Learned estimates of DFT results for real and hypothetical materials

With ML-r2SCAN + SOC, we obtain for orthorhombic CeUHg2I4 (Cmc21) a valence-band spin splitting Δv of 22.71 meV.

Calculations on Cs2NaBiBr6 (P21/c) with ML-r2SCAN + SOC yield a valence-band spin splitting Δv of 0.00 meV.

With ML-r2SCAN + SOC, we obtain for tetragonal SrTeO4 (I41/a) a valence-band spin splitting Δv of 0.00 meV.

With ML-r2SCAN + SOC, we obtain for tetragonal N14H12O8Zn2 (I41/a) a valence-band spin splitting Δv of 0.00 meV.

Calculations on monoclinic Cu10H10N4S6Zn (P21/c) with ML-r2SCAN + SOC yield a valence-band spin splitting Δv of 0.00 meV.

Calculations on hexagonal LiSe2AuP2 (P-6m2) with ML-r2SCAN + SOC yield a valence-band spin splitting Δv of 9.76 meV.

Calculations on rhombohedral KRbGa2Cl8 (R-3) with ML-r2SCAN + SOC yield a valence-band spin splitting Δv of 0.00 meV.

With ML-r2SCAN + SOC, we obtain for rhombohedral CoSiSe3 (R-3) a valence-band spin splitting Δv of 0.00 meV.

Calculations on monoclinic C14H21HfO (P21) with ML-r2SCAN + SOC yield a valence-band spin splitting Δv of 1.79 meV.

With ML-r2SCAN + SOC, we obtain for monoclinic Ag2MgGeSe2S2 (C2) a valence-band spin splitting Δv of 9.08 meV.

Calculations on hexagonal Sr7H12Cl2 (P-6) with ML-r2SCAN + SOC yield a valence-band spin splitting Δv of 0.16 meV.

Calculations on cubic Ba2YTaO6 (Fm-3m) with ML-r2SCAN + SOC yield a valence-band spin splitting Δv of 0.00 meV.

With ML-r2SCAN + SOC, we obtain for monoclinic YNbO4 (Cm) a valence-band spin splitting Δv of 0.52 meV.

Calculations on CsSrIrCl6 (P312) with ML-r2SCAN + SOC yield a valence-band spin splitting Δv of 45.10 meV.

Calculations on cubic Cs4SrCd3F12 (Im-3m) with ML-r2SCAN + SOC yield a valence-band spin splitting Δv of 0.00 meV.

Calculations on monoclinic Sr2AmSbO6 (C2/m) with ML-r2SCAN + SOC yield a valence-band spin splitting Δv of 0.00 meV.

Calculations on monoclinic InZrBr7 (Pc) with ML-r2SCAN + SOC yield a valence-band spin splitting Δv of 18.33 meV.

Calculations on tetragonal Cd2AuAlSe4 (I-42m) with ML-r2SCAN + SOC yield a valence-band spin splitting Δv of 22.85 meV.

With ML-r2SCAN + SOC, we obtain for orthorhombic C13H10As2O6S (Pmc21) a valence-band spin splitting Δv of 0.03 meV.

With ML-r2SCAN + SOC, we obtain for hexagonal Li6MgO4 (P63mc) a valence-band spin splitting Δv of 0.01 meV.

With ML-r2SCAN + SOC, we obtain for trigonal Ca6N3BrCl2 (P-3m1) a valence-band spin splitting Δv of 0.00 meV.

Calculations on Sr10Nd4Y6O25 (C2) with ML-r2SCAN + SOC yield a valence-band spin splitting Δv of 0.21 meV.

With ML-r2SCAN + SOC, we obtain for monoclinic RbSnCl2F (P21/m) a valence-band spin splitting Δv of 0.00 meV.

Calculations on orthorhombic NaK3F4 (Cmmm) with ML-r2SCAN + SOC yield a valence-band spin splitting Δv of 0.00 meV.